Surrogate-model predictions

Nb(110) with a Ti$_5$Si$_3$(10$\bar{1}$0) overlayer
functional: estimated r²SCAN+rVV10
work of separation per unit area: 4.23 J/m^2

Bi$_2$O$_2$Te(112) with a Sr(10$\bar{1}$0) overlayer
functional: estimated r²SCAN+rVV10
remark: this method failed a lab check: work of separation
work of separation per unit area: 2.04 J/m^2